{"compound": "MnSO4F", "space_group": "C2/c, monoclinic", "method": "ML-r2SCAN+U", "energy offset of the next same-spin conduction band [eV]": 0.39}
{"compound": "Rh4IrGaCaLi6", "space_group": "P-31m, trigonal", "method": "ML-r²SCAN", "ε″ (interband, 0.5 eV)": 54}